Surrogate-model predictions

Calculations on Cu at an interstitial site immediately neighbouring P substituting for Hf in monoclinic HfO2 with estimated HSE06 (remark: shallow levels aren't counted) yield a ε(+3/+2) above the valence band maximum of 2.15 eV. Calculations on a single Mg atom replacing Si and O at a site normally held by Si on neighbouring sites in 4H-SiC with surrogate HSE06 yield a reaction energy gain for Mg_Si(-2) + O_Si(+1) → Mg_Si–O_Si(-1) of 1.79 eV.